triclinic C15H10BrTiO2S [P-1] / ML-r2SCAN+rVV10 shifted to the HSE06 gap / ideal solar cell efficiency for a 0.5 μm thick absorber with direct absorption only 2.2 %
tetragonal CuMo4C2O6F12 [P4mm] / ML-r2SCAN+rVV10 shifted to the HSE06 gap / ideal solar cell efficiency for a 0.5 μm thick absorber with direct absorption only 5.7 %
triclinic Al2MnFeO6 [P1] / ML-r2SCAN+U shifted to the HSE06 gap / ideal solar cell efficiency for a 0.5 μm thick absorber with direct absorption only 8.2 %
monoclinic RaIn4Te7 [Pc] / ML-r2SCAN shifted to the HSE06 gap / ideal solar cell efficiency for a 0.5 μm thick absorber with direct absorption only 24.4 %
tetragonal Sr2Li2Al2BH15 [P4nc] / ML-r2SCAN shifted to the HSE06 gap / ideal solar cell efficiency for a 0.5 μm thick absorber with direct absorption only 0.0 %
CsK2Ga2TeRhO8 [P2/c] / ML-r2SCAN shifted to the HSE06 gap / ideal solar cell efficiency for a 0.5 μm thick absorber with direct absorption only 0.9 %
Rb2NbBr5Cl [I4mm] / ML-r2SCAN+rVV10 shifted to the HSE06 gap / ideal solar cell efficiency for a 0.5 μm thick absorber with direct absorption only 9.5 %
triclinic lithium orthotitanate [P-1] / ML-r2SCAN shifted to the HSE06 gap / ideal solar cell efficiency for a 0.5 μm thick absorber with direct absorption only 0.0 %